Estimates, from a fitted model

# ML-estimated enthalpy of formation from the elements [eV/atom]; ML-estimated Debye temperature [K]; ML-estimated volume per atom [Å³ per atom]; ML-estimated highest phonon frequency [cm⁻¹]
cesium dichlorobromide (space group Pnma) | -1.27, 110, 35, 331
Cs3Li(MoO4)2 | -2.25, 210, 20, 926
K5AlH3F11 | -2.88, 310, 14.0, 1437
Si4Ag | 0.07, 410, 18.4, 475
Bi2I2InTe | -0.37, 120, 38, 167
cesium hexafluorostannate (space group Fm-3m) | -2.97, 170, 20, 563
SrCS3 | -1.07, 260, 22, 1155
Pr2ErGaNiO7 | -3.05, 430, 12.5, 720
CaAlSiO4Cl | -3.24, 600, 12.6, 986
Cs2LiGaBr6 | -1.71, 130, 33, 272
CsYbF4 (space group P-6) | -3.87, 240, 18.0, 459
gallium monoxide | -1.99, 370, 14.7, 635
Al2Nb (space group Fm-3m) | -0.39, 520, 16.1, 410
TaI4F | -1.00, 110, 35, 397
CeS13 (space group Fm-3c) | -0.40, 190, 27, 566
LiB2InOs | -0.23, 380, 12.3, 819
Hf3ClLi2 (space group Immm) | -0.57, 260, 19.7, 399
Cs2NiCl4 | -1.76, 140, 33, 340
CuH6SeO7 | -0.96, 360, 9.4, 3195
CaScGaSiO6 | -3.25, 600, 11.5, 969
ScAg3S3 | -0.83, 210, 19.6, 330
Nd6H8N5F11 | -2.54, 340, 11.7, 2125
La1.66Ni1.34O6 | -2.23, 400, 12.2, 715
Pb3F | -0.75, 120, 26, 135
Cs2YBr5Cl8 | -1.35, 120, 34, 350
CdCo2 | 0.15, 290, 13.9, 256
NiOs2 | 0.08, 440, 13.0, 246
InSn | -0.03, 140, 27, 110
ScN2 | -1.16, 720, 10.0, 1098
K2Al2H2O5 | -2.43, 450, 12.7, 2069
TiCo2P (space group Fm-3m) | -0.80, 470, 11.7, 349
CdSb2Se6 | -0.28, 180, 26, 240